Surrogate-model predictions

Formula; Theory; Remark; Interface separation energy [J m-2]
YNiSb (100) [F-43m] covered by FeGa3 (001) [P4_2/mnm]; estimated r2SCAN+rVV10; -; 2.46
InTe (100) [Fm-3m] covered by Ga (001) [Cmce]; estimated r2SCAN+rVV10; -; 0.74
P6/mmm BaAg5(11-21) on P42/mnm MoO2(100); estimated r2SCAN+rVV10; -; 1.28
Ir3Si (110) [I4/mcm] covered by CoGa (110) [Pm-3m]; estimated r2SCAN+rVV10; -; 4.29
As2Te3 (201) [C2/m] covered by InTe (100) [Fm-3m]; estimated r2SCAN+rVV10; this method failed a lab check: work of separation; 0.3
P21/m ZrS3(001) on P4/mbm RbAlF4(001); estimated r2SCAN+rVV10; -; 0.11
Cu6Sn5 (001) [C2/c] covered by Y2C (10-14) [R-3m]; estimated r2SCAN+rVV10; -; 2.33
PbF2 (111) [Fm-3m] covered by Hf2N2S (0001) [P-3m1]; estimated r2SCAN+rVV10; -; 0.9
CeO2 (110) [Fm-3m] covered by LiBr (110) [Fm-3m]; estimated r2SCAN+rVV10; -; 1.01
ScB2 (11-20) [P6/mmm] covered by ScSb (100) [Fm-3m]; estimated r2SCAN+rVV10; -; 1.76
NaTmS2 (0001) [R-3m] covered by V (100) [Im-3m]; estimated r2SCAN+rVV10; this method failed a lab check: work of separation; 1.26
TaO2 (100) [P4_2/mnm] covered by Cs (111) [Im-3m]; estimated r2SCAN+rVV10; -; 0.95